According to ML-HSE06+SOC, the AlP0.6875As0.3125–AlAs heterointerface on AlP(001) (remark: this method failed a lab check) has a conduction-band offset (AlAs minus AlAs0.3125P0.6875) of 0.1 eV.
At the ML-r²SCAN+rVV10 level, PtGeTe4 in Pna21 shows an ωp of 1.7 eV.
At the ML-hybrid DFT (HSE06) level, I on the O site in Ba5CaGeO8 in P21 (remark: further charges may be stable) shows a (+1/0) charge transition level above the VBM of 3.9 eV.
At the ML-DFT (r2SCAN) level, Cs2Hf2ZnO20 in R3m (remark: without LO-TO splitting) shows a highest optical phonon frequency at Γ of 1380 cm⁻¹.
According to ML-hybrid DFT (HSE06), Ir on Mg's site in Mg3HgO4 in Cmmm (remark: further charges may be stable) has a (+1/0) charge transition level above the VBM of 1.8 eV.
At the ML-DFT (r2SCAN) level, amorphous Al33Sr28Si24Ta15 oxide (remark: a learned potential made the glass) shows an energy of formation of -3.1 eV/atom.
At the ML-r²SCAN+rVV10 with HSE06 band edges level, P63/mmc InGaO3(11-20) on I4/mmm Ba2HfS4(001) shows a valence-band offset (InGaO3 minus Ba2HfS4) of -1.4 eV.
According to ML-DFT (r2SCAN), the (103) surface of BaSr2O3 in Immm (from the bulk band edges) has an ionization energy of 3.5 eV.